At the ML-r2SCAN level, Mg6InAl (P4/mmm) shows a bulk modulus B of 46 GPa.
According to ML-r2SCAN, SbPd3Si (Imma) has a bulk modulus B of 132 GPa.
At the ML-r2SCAN level, Ba3RhAs3 (Cmce) shows a bulk modulus B of 42 GPa.
According to ML-r2SCAN, LuRhAl5 (P4/mmm) has a bulk modulus B of 107 GPa.
According to ML-r2SCAN, Sc3Zr2Al2 (C2/m) has a bulk modulus B of 79 GPa.
At the ML-r2SCAN level, Ag2Ir2Sn (Immm) shows a bulk modulus B of 158 GPa.
According to ML-r2SCAN, Te4WRh3 (P4/mmm) has a bulk modulus B of 52 GPa.
According to ML-r2SCAN, Sr3Ag6Sn8S5 (P-3m1) has a bulk modulus B of 51 GPa.
According to ML-r2SCAN, CsAl(SO4)2 (P-3m1) has a bulk modulus B of 36 GPa.
At the ML-r2SCAN+rVV10 level, Ba3Al2Sb4 (C2/m) shows a bulk modulus B of 32 GPa.
At the ML-r2SCAN+rVV10 level, Ba7La2Tm4O10 (I4mm) shows a bulk modulus B of 59 GPa.
At the ML-r2SCAN+rVV10 level, Gd4Ho2Br2Cl2O7 (P4mm) shows a bulk modulus B of 51 GPa.
According to ML-r2SCAN, Ag5Zn6Al (C2/m) has a bulk modulus B of 100 GPa.
According to ML-r2SCAN, ScAg2Zn2 (Cm) has a bulk modulus B of 93 GPa.
According to ML-r2SCAN+U, Cd3V2Ge3S12 (P-1) has a bulk modulus B of 42 GPa.
According to ML-r2SCAN, Ta5NiMo4 (P4/mmm) has a bulk modulus B of 234 GPa.